Machine-learning estimates for materials that may not exist.

When the (130) surface of Zr3SiO (Cmcm) is calculated with ML-DFT-r2SCAN, the F adsorption energy (r2SCAN) is -2.93 eV. When the (001) orthorhombic Ni5Ge6 surface (Immm, no. 71) is calculated with ML-RPBE, the energy of hydrogen adsorption with the revised Perdew–Burke–Ernzerhof (RPBE) functional is 0.11 eV. When the (104) surface of Pd5TlAs (P4/mmm) is calculated with ML-RPBE, the energy of oxygen adsorption with the revised Perdew–Burke–Ernzerhof (RPBE) functional is 1.40 eV. When the (0001) surface of SrCaGaAl (R-3m) is calculated with an ML model of the study of adsorption in HSE06 (starting from r2SCAN's structures), the E_ads of H2O (HSE06) is -0.63 eV. When the (310) orthorhombic Ag3PTe2S2 surface (Pmn21, no. 31) is calculated with ML-DFT-r2SCAN, the H adsorption energy (r2SCAN) is 0.22 eV. When the (001) orthorhombic Y2Mn3AlAs4 surface (Cmcm, no. 63) is calculated with an ML model of the study of adsorption in HSE06 (starting from r2SCAN's structures), the E_ads(H) from HSE06 is -0.49 eV. When the (11-21) hexagonal ZnPtSn surface (P-62m, no. 189) is calculated with ML-RPBE, the CH3 adsorption energy using the revised PBE functional of Hammer, Hansen and Nørskov is 0.99 eV. When the (100) orthorhombic Ba5Bi3O surface (Pnma, no. 62) is calculated with an ML model of the study of adsorption in HSE06+D4 (starting from r2SCAN's structures), the hydrogen adsorption energy E_ads at the HSE06-D4 level is -0.22 eV.